Learned estimates of DFT results for materials that may not exist:

Tl2In17 [R-3m] was studied in ML-r2SCAN, where its real part of the dielectric constant at a wavelength of 633 nm equals -40.1.

Within ML-r2SCAN, Sn2CuNi [P4/m, tetragonal] is found to have a ρ_calc of 8.43 g/cm^3.

Within ML-r2SCAN, Ca2NiZr6 [P-3m1] is found to have a ratio of absorption cross-section to particle volume for a small sphere suspended in water at wavelengths of 400 to 700 nm of 16.6 μm²/μm³.

Within ML-r2SCAN, ZnAl4As4Te [R3m] is found to have an effective mass of the hole polaron of 0.73 m_e.

Rh4MgSc3 [I4/mmm, tetragonal] was studied in ML-r2SCAN, where its reflectivity at 650 nm equals 61.1 %.

Within ML-r²SCAN+U, Zn2SiS4 [Pnma] is found to have a predicted volume deformation potential of the minimum direct band gap of -2.38 eV.

N8RhSi2Sb4 [I-42m, tetragonal] was studied in ML-r2SCAN, where its absorptive part of the interband relative permittivity at 5 eV equals 7.25.

Mn3W [P63/mmc, hexagonal] was studied in ML-r2SCAN, where its vibrational free energy at 1000 K equals -348 meV per atom.

CuIr2V2 [P4/mbm, tetragonal] was studied in ML-r2SCAN, where its reflectance dip wavelength equals 517 nm.

Rh3Pt2Ni9Sc4 [Pmmm, orthorhombic] was studied in ML-r2SCAN, where its bulk modulus divided by modulus of rigidity equals 2.20.

Mg5OS4 [I4, tetragonal] was studied in ML-r²SCAN+rVV10 shifted to the HSE06 gap, where its 589 nm absorption coefficient due to k-conserving transitions equals 0.0 per μm.

Within ML-r2SCAN, AuCo4Mn5 [P4/mmm, tetragonal] is found to have a fractional change in magnetic moment per fractional change in volume of 0.42.

Within ML-r²SCAN shifted to the HSE06 gap + spin-orbit coupling, CaBa2S3 [P-3m1, trigonal] is found to have an index of refraction at 589 nm of 2.24.

Within ML-r2SCAN, Pu3YNa4S8 [R-3m, rhombohedral] is found to have a saturation magnetic polarisation Js of 0.465 T.

Within ML-r2SCAN, Zn6Mg3Sb2As12 [P-3m1, trigonal] is found to have a reflectivity at 650 nm of 39.0 %.

Within ML-r²SCAN+rVV10, Co2MnGe(110) grown on NdGa2(10-11) is found to have a Φ(Co2MnGe) − Φ(NdGa2) of 0.75 eV.